Note: every value here is a machine-learned estimate of the named method's result; none was calculated or measured. Some random noise has been added.

The ML-DFT-HSE06 functional places the attachment energy (one extra neutral interstitial joining a neutral cluster, positive if bound) for interstitial Ti trapped by a vacancy decorated with four Te on adjacent substitutional sites in diamond-cubic germanium at about 1.0 eV.
We consider a monovacancy with four Sn substituted in its first shell in Ge with the Mn_i defect attached (remark: all defects neutral), for which the ML-DFT-HSE06 stepwise interstitial binding energy is 2.0 eV.
When a boron substitutional neighboring a nickel substitutional (B_Si–Ni_Si) in Si (silicon) is treated with ML-DFT-HSE06, the binding energy (positive if they attract) (between neutral defects) is -0.3 eV.
Modelling a pair made of substitutional chromium and substitutional arsenic in silicon with ML-DFT-HSE06, one finds that the pair binding energy (neutral pair from neutral constituents, positive if bound) is 1.5 eV.
For the sequential binding energy (energy with which the preformed neutral cluster holds one further neutral interstitial) for Ni at an interstitial site held at a vacant site bordered by two N in substitutional positions in diamond-cubic Ge (Fd-3m), the ML-DFT-HSE06 value is about 1.9 eV.
In the case of a Nb–Ag defect pair (Nbᵢ–Ag_{Si}) in Si, the binding energy of the complex for neutral pair from neutral constituents (energy released on pairing) from ML-DFT-HSE06 is 2.4 eV.
ML-DFT-HSE06 interstitial-to-cluster binding energy for the complex formed when a single H interstitial joins a vacant site bordered by three Sb in substitutional positions in diamond-cubic Ge (Fd-3m) (remark: all defects neutral): about 2.2 eV.
The binding energy (positive if they attract) (between neutral defects) that ML-DFT-HSE06 assigns to substitutional Na paired with an interstitial Fe atom in diamond cubic Si (Fd-3m, cubic) is 2.37 eV.
In the ML-DFT-HSE06 description of a complex of a Zr dopant on a Si site and a Sr dopant on a Si site in zinc-blende Si0.5Ge0.5 (F-43m, cubic, ordered alloy structure), the pair binding energy (energy cost of separating the pair) for neutral pair from neutral constituents is 1.2 eV.
The value we adopt for the ML-DFT-HSE06 incremental binding energy (separate cluster and interstitial minus the combined complex, all neutral) of interstitial Li bound to the vacancy-dopant cluster C2V in Si is 2.86 eV.
The predicted interstitial-to-cluster binding energy for a monovacancy with one N substituted in its first shell in silicon with interstitial Al attached (remark: all defects neutral), using ML-DFT-HSE06, is about 5.3 eV.
Estimated interstitial binding energy (relative to the existing neutral cluster and a distant neutral interstitial, positive if bound) for an extra W atom between lattice sites bound to the dopant-decorated vacancy AlV in α-Ge (ML-DFT-HSE06): 2.42 eV.
Q: What is the ML-DFT-HSE06 E_bind (neutral pair from neutral constituents, positive = bound) for the Cu-W pair (Cu(Ge)–W(Ge)) in diamond-cubic Ge? A: 0.6 eV.
Our ML-DFT-HSE06 estimate of the binding energy for neutral defects (isolated defects minus complex) for interstitial Cu next to interstitial W in diamond-cubic Ge (Fd-3m) is 0.57 eV.
What does ML-DFT-HSE06 give for the incremental binding energy (separate cluster and interstitial minus the combined complex, all neutral) of the Te4V cluster in diamond cubic Si (Fd-3m) after capturing interstitial Hf? about 0.14 eV.
In this work, the binding energy (positive if they attract) (between neutral defects) for As on Si's site next to Pd on Si's site in zinc-blende SiGe (F-43m, an ordered alloy) at the ML-DFT-HSE06 level is about 1.5 eV.
